Surrogate-model predictions

According to ML-predicted r²SCAN+rVV10, a film of Sr₂GeSe₄ (010) on CsCuO (100) has a work of separation of 0.67 J/m².